Approximate values from a learned model (not calculations)

According to ML-r²SCAN, the Zn/β-Ga$_{2}$O$_{3}$ (100) interface has an interface energy of 0.9 J/m².